formula & symmetry & method & result \\
\hline
Ba3CaIrO6 & R-3c & ML-DFT-HSE06 & high-frequency dielectric constant ε∞ 4.4 \\
Cd4TeS3 & Pmn21 & ML-HSEsol & high-frequency dielectric constant ε∞ 5.6 \\
V5S6 & C2/m & ML-HSEsol & high-frequency dielectric constant ε∞ 13 \\
Gd4B4O11 & Pm & ML-HSE06, on the structure from r2SCAN & high-frequency dielectric constant (HSE06) 3.7 \\
SbS2F6 & P-1 & ML-DFT-r2SCAN & high-frequency dielectric constant ε∞ 2.6 \\
Ba3Hf3W2O15 & I4/m & ML-DFT-r2SCAN & r2SCAN high-frequency relative permittivity 4.5 \\
Ca3ZnSe4 & Pmm2 & ML-DFT-HSE06 & high-frequency dielectric constant ε∞ 5.0 \\
Mg3CdTi4O12 & P-3m1 & ML-DFT-HSE06 & high-frequency dielectric constant ε∞ 4.6 \\
indium(I) tetrafluoroborate & Pmn2_1 & ML-DFT-r2SCAN & r2SCAN high-frequency relative permittivity 2.5 \\
ordered Hg0.25Cd0.75Te & C2 & ML-DFT-r2SCAN & r2SCAN high-frequency relative permittivity 9 \\
CaCO2 & P-42c & ML-DFT-HSE06 & high-frequency dielectric constant ε∞ 2.7 \\
K3Ti2Ag3Ge8O23 & P2_13 & ML-DFT-HSE06 & high-frequency dielectric constant ε∞ 3.2 \\
ordered K0.75Li0.25NbO3 & P4mm & ML-HSE06, on the structure from r2SCAN & high-frequency dielectric constant (HSE06) 4.5 \\
LiScZnInAgS5 & Imma & ML-DFT-r2SCAN & r2SCAN high-frequency relative permittivity 7.0 \\
Na3Cu12AgS8 & P-1 & ML-DFT-r2SCAN & r2SCAN high-frequency relative permittivity 9 \\
V3B7O13I & P2_1 & ML-r2SCAN+U and HSE06 & high-frequency dielectric constant ε∞ 3.3 \\
ZnMg2Te3 & C2/m & ML-r2SCAN and r2SCAN+rVV10 & high-frequency dielectric constant ε∞ 6.6 \\
Cu5ScS4 & P-1 & ML-DFT-r2SCAN & high-frequency dielectric constant ε∞ 11 \\
neptunium dioxide & P2_1/c & ML-DFT-HSE06 & high-frequency dielectric constant ε∞ 5.1 \\
TaTcO4·3H2O & P6_3mc & ML-DFT-HSE06 & high-frequency dielectric constant ε∞ 3.4 \\
Sr2Mg3F10 & C2/m & ML-DFT-HSE06 & high-frequency dielectric constant ε∞ 2.1 \\
Sr2VO2F5 & P-1 & ML-DFT-HSE06 & high-frequency dielectric constant ε∞ 2.5 \\
Co3As4O6F6 & R3 & ML-DFT-HSE06 & high-frequency dielectric constant ε∞ 2.9 \\
lanthanum gallate & P-31m & ML-DFT-r2SCAN & r2SCAN high-frequency relative permittivity 4.5 \\
BaTh2S5 & P2_1/c & ML-DFT-r2SCAN & r2SCAN high-frequency relative permittivity 6.7 \\
Na2UTiO6 & P2_1/c & ML-r2SCAN and HSE06 & high-frequency dielectric constant ε∞ 4.5 \\
Li6TaTe4I3 & R3 & ML-DFT-HSE06 & high-frequency dielectric constant ε∞ 4.1 \\
CsNbHg6S4O21 & Pnma & ML-r2SCAN and HSE06 & high-frequency dielectric constant ε∞ 3.3 \\
K3LiPa4Sn4S16 & P21/c & ML-DFT-HSE06 & high-frequency dielectric constant ε∞ 6.3 \\
HgCoSiO4 & Pnma & ML-r2SCAN+U and HSE06 & high-frequency dielectric constant ε∞ 3.7 \\
CsSc2NbO6 & R-3 & ML-PBE0 & high-frequency dielectric constant ε∞ 3.1 \\
SrGe2B2O8 & Pnma & ML-DFT-r2SCAN & high-frequency dielectric constant ε∞ 2.9 \\